Compound	Symmetry	Theory	Result
(0 0 1) double perovskite ScCa₂SbO₆ surface	-	ML-GGA-PBEsol	surface energy 1.35 J/m2
tetragonal CaSi₂S₅	I4̄2d	ML-TASK	predicted band gap 4.19 eV